ML-r²SCAN+rVV10 gives amorphous Si₀.₅₄Ca₀.₂₈La₀.₁₈O₀.₅₁₆N₀.₇₄₃ (remark: a learned potential made the glass) a formation energy of -2.13 eV/atom.
ML-r²SCAN+rVV10 gives amorphous 70.9In₂O₃·18.8WO₃·10.3SiO₂ (remark: a learned potential made the glass) a formation energy of -1.94 eV/atom.
ML-r²SCAN+rVV10 predicts that amorphous 86.7Ta₂O₅·9.5TiO₂·3.8Nb₂O₅ (remark: a learned potential made the glass) has a formation energy of -3.03 eV/atom.
ML-r²SCAN+rVV10 predicts that amorphous 90.4SiO₂·8.1MgO·1.5Al₂O₃ (remark: a learned potential made the glass) has a formation energy of -2.97 eV/atom.
ML-r²SCAN+rVV10 gives amorphous Si52Y17B18Al13 oxynitride with 18% N (remark: a learned potential made the glass) a formation energy of -2.71 eV/atom.
ML-r²SCAN+rVV10 predicts that amorphous Ge₁₈Si₅₃As₁₀Se₁₉ (remark: a learned potential made the glass) has a formation energy of 0.01 eV/atom.
ML-r²SCAN+rVV10 gives amorphous La₀.₉₂Hf₀.₀₈O₁.₄₂₇N₀.₀₇₅ (remark: a learned potential made the glass) a formation energy of -3.55 eV/atom.
ML-r²SCAN+rVV10 predicts that amorphous 68SiO₂-17GeO₂-15MgO (mol%) (remark: a learned potential made the glass) has a formation energy of -2.73 eV/atom.
ML-r²SCAN+rVV10 predicts that amorphous Ge₄₇Sb₁₀P₄₃ (remark: a learned potential made the glass) has a formation energy of 0.09 eV/atom.
ML-r²SCAN+rVV10 predicts that amorphous Ge81Sr19 oxide (remark: a learned potential made the glass) has a formation energy of -1.99 eV/atom.
ML-r²SCAN+rVV10 gives amorphous 72.4Ga₂O₃·27.6BaO (remark: a learned potential made the glass) a formation energy of -2.18 eV/atom.
ML-r²SCAN+rVV10 gives amorphous Si72Ir19Zn9 oxynitride with 20% N (remark: a learned potential made the glass) a formation energy of -2.28 eV/atom.